Estimates for ideal, clean interfaces

fcc Co(111)/VN(100) interface; surrogate r2SCAN+rVV10; work of separation 2.9 J/m²
SrPd2(100)/WS2(0001) interface; surrogate r2SCAN+rVV10 (remark: this method failed a lab check: work of separation); work of separation 1.1 J/m²
CdTe(100)/SnF4(001) interface; surrogate r2SCAN+rVV10; work of separation 0.2 J/m²
InGaN2(100) [wurtzite (11-20)]/Rb2Te(110) interface; surrogate r2SCAN+rVV10; work of separation 0.7 J/m²
NdTe(100)/VN(100) interface; surrogate r2SCAN+rVV10; work of separation 1.2 J/m²
TiSi2(010) [Fddd]/WB(001) interface; surrogate r2SCAN+rVV10; work of separation 3.3 J/m²
Zr2Ni(101)/hexagonal Co(0001) interface; surrogate r2SCAN+rVV10; work of separation 4 J/m²
ZrRu(100)/Au(100) interface; surrogate r2SCAN+rVV10; work of separation 3.9 J/m²